Surrogate-model predictions

crystal; theory; remark; work of separation [J/m²]
Cmcm ZrTe5(021)/Cmcm ScSi(001) junction; surrogate r²SCAN+rVV10; -; 1.41
Pm-3m HfIr3(100)/I4/mmm SnF4(001) junction; surrogate r²SCAN+rVV10; this method failed a lab check: work of separation; 1.58
P63/mmc Be(10-10)/P63/mmc V2GaC(0001) junction; surrogate r²SCAN+rVV10; -; 4.59
P42/nmc Nb4O5(100) on I4/mcm W5Si3(110); surrogate r²SCAN+rVV10; -; 3.76